Machine-learning estimates, not calculations

- orthorhombic Pd2B(110) on tetragonal AgInSe2(101): ML-predicted r²SCAN+rVV10 (remark: this method failed a lab check: work of separation) interfacial work of separation 1.35 J m-2
- bcc Mo(111) on rhombohedral Ti5Al2C3(0001): ML-predicted r²SCAN+rVV10 interfacial work of separation 4.07 J m-2
- cubic LuMg(111) on cubic ZrRu(111): ML-predicted r²SCAN+rVV10 interfacial work of separation 4.32 J m-2
- Cu(001) on top of SnO2-terminated cubic perovskite-structured BaSnO3(001): ML-predicted r²SCAN+rVV10 (remark: this method failed a lab check: a work of adhesion's change between two substrates) interfacial work of separation 1.66 J m-2